# Approximate values from a learned model for materials that may not exist (not calculations)

Task: estimate the ML-r2SCAN+rVV10 result for Sr2GeAt2S2F2 (Cm).
Answer: hole effective mass 0.74 m_e